Rough figures, taken from calculations and perturbed at random

According to approximate DFT-HSE06, interstitial N next to interstitial N in wurtzite GaN in P63mc has a (+2/+1) charge transition level above the VBM of 2.03 eV.

According to approximate DFT-HSE06, C on O's site next to Y on Hf's site in monoclinic HfO2 in P21/c has a (+3/+2) charge transition level above the VBM of 2.07 eV.

At the approximate DFT-HSE06 level, a Mg_B-Si_B pair in boron nitride in F-43m, no. 216 shows a (+1/0) charge transition level above the VBM of 0.12 eV.

At the approximate DFT-HSE06 level, an O_i-O_i pair in 4H-silicon carbide in P6_3mc, no. 186 (remark: O_i–O_i(+2) can rearrange into a lower defect) shows a (+2/0) charge transition level above the VBM of 0.96 eV.

At the approximate DFT-HSE06 level, a Hf_La-Hf_La pair in A-type lanthanum oxide shows a (+2/0) charge transition level above the VBM of 4.55 eV.

According to approximate DFT-HSE06, a C_O-Zn_Al pair in sapphire (alumina) (remark: C_O–Zn_Al(+3) has rearranged away from the named sites) has a (+3/+2) charge transition level above the VBM of 2.68 eV.

According to approximate DFT-HSE06, a Vac_Zn-H_i pair in IGZO in P2/m, no. 10 (ordered alloy) (remark: the host may rearrange around v_Zn–H_i(+2); a lower state of v_Zn–H_i(+2) may be missing; the host may rearrange around v_Zn–H_i(+1)) has a (+2/+1) charge transition level above the VBM of -0.19 eV.

At the approximate DFT-HSE06 level, La on Zr's site next to W on Hf's site in HfZrO4 in Pc (an ordered alloy) (remark: some electrons of La_Zr–W_Hf(-4) may be the host's own) shows a (−3/−4) charge transition level above the VBM of 5.26 eV.

According to approximate DFT-HSE06, a Li_Mg-N_O pair in magnesium oxide has a (+3/0) charge transition level above the VBM of 1.25 eV.